{"formula": "Sc₂Au₃Rh₃", "sg": "P3", "xc": "ML-DFT (r2SCAN)", "reflectance at 650 nm [%]": 55.9}